Neural-network predictions for materials that may not exist (not simulated directly):

Q: What does ML-r²SCAN give for the (111) face of SnTe$_{2}$ [Fd$\bar{3}$m, no. 227]?
A: The ionization potential is 5.2 eV.

Task: estimate the ML-r2SCAN+rVV10 result for the (101) surface of NdFeO3 [Pnma] (remark: 4f levels left out).
Answer: ionization potential 5.0 eV